A fitted model's guesses for real and hypothetical materials.

At the ML-HSE06 + SOC level, the AlP$_{1-x}$Sb$_{x}$ (x = 0.5)/In$_{x}$Ga$_{1-x}$As (x = 0.5) heterojunction on a (001) InAs substrate (remark: this method failed a lab check) shows a hole barrier from AlP$_{0.5}$Sb$_{0.5}$ into In$_{0.5}$Ga$_{0.5}$As of -0.15 eV.
At the ML-r²SCAN+U level, Cu2CdMn(AsO4)2 in C2/m shows an elastic shear modulus of 39.4 GPa.